Output of a DFT surrogate for materials that may not exist (not simulated directly)

P2_1/m HfS3 (001)/Fm-3m RbBr (100) heterojunction by ML-r2SCAN+rVV10 with HSE06 band edges -> valence offset (film less substrate) -0.04 eV
R-3m KPrS2 (10-14)/Ibam SiSe2 (110) heterojunction by ML-r2SCAN+rVV10 with HSE06 band edges (remark: 4f levels left out) -> valence offset (film less substrate) 0.97 eV
I4/mcm SrS2 (112)/P6_3/m PrBr3 (11-20) heterojunction by ML-r2SCAN+rVV10 with HSE06 band edges (remark: 4f levels left out) -> valence offset (film less substrate) 3.02 eV
P-3m1 La2O2S (01-11)/P4_2/mnm NiF2 (101) heterojunction by ML-r2SCAN+rVV10 with HSE06 band edges -> valence offset (film less substrate) 1.75 eV
F-43m TaRuSb (110)/P-3m1 PtS2 (0001) heterojunction by ML-r2SCAN+rVV10 with HSE06 band edges -> valence offset (film less substrate) 0.12 eV
Fd-3m C (110)/Fm-3m K2S (110) heterojunction by ML-r2SCAN+rVV10 with HSE06 band edges -> valence offset (film less substrate) 0.47 eV
F-43m GaP (110)/Cmc2_1 BaMgF4 (010) heterojunction by ML-r2SCAN+rVV10 with HSE06 band edges -> valence offset (film less substrate) 5.85 eV
P6_3/mmc GaSe (0001)/I-42d CdGeAs2 (100) heterojunction by ML-r2SCAN+rVV10 with HSE06 band edges -> valence offset (film less substrate) -0.74 eV
P-4m2 AlGaAs2 (001) [zincblende (100)]/Fd-3m La2Hf2O7 (110) heterojunction by ML-r2SCAN+rVV10 with HSE06 band edges -> valence offset (film less substrate) 3.30 eV
P-1 Ca2V2O7 (100)/P4_2/mnm SnO2 (101) heterojunction by ML-r2SCAN+rVV10 with HSE06 band edges -> valence offset (film less substrate) -0.36 eV
F-43m VFeSb (110)/P4_2/mnm CoF2 (100) heterojunction, coincidence cell 2 by ML-r2SCAN+rVV10 with HSE06 band edges -> valence offset (film less substrate) 2.15 eV
Fm-3m CaF2 (110)/Pnnm RuSb2 (110) heterojunction by ML-r2SCAN+rVV10 with HSE06 band edges -> valence offset (film less substrate) -4.87 eV
Fm-3m SnTe (100)/P-3m1 MgAl2C2 (0001) heterojunction, coincidence cell 2 by ML-r2SCAN+rVV10 with HSE06 band edges -> valence offset (film less substrate) 0.58 eV
Pm-3m BaSnO3(110) on Cmcm BaPdS2(110) by ML-r2SCAN+rVV10 with HSE06 band edges -> valence offset (film less substrate) -2.32 eV
Fm-3m BaSe (100)/Pnma SrCaSi (100) heterojunction by ML-r2SCAN+rVV10 with HSE06 band edges -> valence offset (film less substrate) -2.26 eV
F-43m BP (110)/C2/c ZnSiO3 (110) heterojunction by ML-r2SCAN+rVV10 with HSE06 band edges -> valence offset (film less substrate) 2.92 eV